Surrogate-model predictions

With surrogate HSE06, we obtain for one Sc atom in place of a host Ga atom adjacent to Na substituting for Ga in 3C-GaP (remark: shallow levels aren't counted) a position of the 0/-1 level above the VBM of 0.26 eV.

With surrogate r2SCAN, we obtain for interstitial Ag [0] in Hf0.5Zr0.5O2 in hafnia's polar orthorhombic form, with Hf and Zr in alternate (001) planes a migration enthalpy of 1.43 eV.

With estimated HSE06, we obtain for Cl on F's site next to Zr on Ca's site in CaF2 (Fm-3m) a complex binding energy for total charge -1 of 0.81 eV.

Calculations on a nearest-neighbor pair of substitutional tantalum on the cerium sublattice and copper on the cerium site in fluorite CeO2 with surrogate HSE06 yield a pair binding energy (Cu_Ce(+1) + Ta_Ce(+2) → Cu_Ce–Ta_Ce(+3)) of 0.4 eV.

With ML-predicted HSE06, we obtain for a nearest-neighbor pair of a missing boron atom and germanium in place of one boron atom in h-BN (P63/mmc) a complex binding energy for total charge -2 of 2.55 eV.

Calculations on As on the Si sublattice as a nearest neighbour of Si substituting for O in hafnon, HfSiO4 with ML-predicted HSE06 (remark: shallow levels aren't counted) yield a position of the +5/+3 level above the VBM of 2.04 eV.

Calculations on arsenic replacing a germanium atom next to a lutetium atom occupying a germanium site in SiGe, ordered as zinc blende (the real alloy is random) with surrogate HSE06 (remark: shallow levels aren't counted) yield a transition level above valence band (+1/0) of 0.02 eV.

With ML-predicted HSE06, we obtain for the Sc_Ga-Ni_i pair in wurtzite GaN a binding energy (Fermi level at mid-gap) of 0.25 eV.

Calculations on the Be_i defect immediately neighbouring Se substituting for S in tungstenite (WS2) (P63/mmc) with ML-estimated HSE06 yield a pair binding energy for a Fermi level at the valence band's top of -0.8 eV.

With surrogate HSE06, we obtain for Ga on O's site next to a vacancy of O in wurtzite ZnO a binding energy (positive if they attract) (Ga_O(-1) + v_O(0) → Ga_O–v_O(-1)) of 0.77 eV.

Calculations on Ca occupying one Si site as a nearest neighbour of substitutional S on the O site in Si2N2O (Cmc21) with estimated HSE06 yield a charge-conserving binding energy for Ca_Si(-2) + S_O(0) → Ca_Si–S_O(-2) of 0.5 eV.

Calculations on the H interstitial and the Na_i defect on neighbouring sites in monoclinic HfO2 (P21/c) with ML-HSE06 yield a stabilization energy of the pair in H_i(-1) + Na_i(+1) → H_i–Na_i(0) of 0.54 eV.